crystal, symmetry, case, functional, remark, result
Ir2CoAl3, P-4m2, (112) surface, ML-r2SCAN, -, surface formation energy 2.24 J m-2
melt-quenched amorphous Ge₉S₉₁, -, -, ML-r2SCAN with HSE06's shift, a learned potential made the glass; this method failed a lab check, estimated band gap energy by the Tauc method 2.47 eV
Pmc21 ScAlN2(010) [wurtzite (10-10)] on P21/c ZrO2(11-1), -, -, ML-r2SCAN+rVV10 with HSE06 band edges, -, band offset VBM(film) − VBM(substrate) 1.84 eV
Ba₂Y₃Ge₃O₁₂F, #140, T = 300 K, ML-r2SCAN, -, κ_lat without phonon-isotope scattering 2.99 W/mK
Sr₂Sb₂O₂Se₃, #12, -, ML-r2SCAN, without LO-TO splitting, highest-frequency Γ mode without LO–TO splitting 622 1/cm
PdSSe homobilayer, -, -, ML-r2SCAN+rVV10, this method failed a lab check, interlayer separation energy 0.408 J m-2
In₀.₁₈₇₅Al₀.₈₁₂₅As₀.₄₃₇₅Sb₀.₅₆₂₅/InₓAl₁₋ₓAs (x = 0.6875) interface on a (110) InP substrate, -, -, ML-HSE06 with spin–orbit coupling, this method failed a lab check, band offset CBM(second layer) − CBM(first layer) -0.55 eV
Co₄Ge₃O₁₂, #122, -, ML-r2SCAN, -, estimated E_gap 1.50 eV